Estimates, from a fitted model

# ML-estimated average volume per atom [Å³]; ML-estimated Hill shear modulus [GPa]
Gd4Al7Ge5: 19.59 51
BiP7O19: 12.95 34
La3AlPbO8: 14.67 54
Ta9H7BrN2O4: 11.37 66
La5Br9O2: 28.4 16
Ga2Cu3Ge6O18: 12.32 42
Sc0.59Tm0.41Sb: 26.3 40
DyAgS2: 22.5 24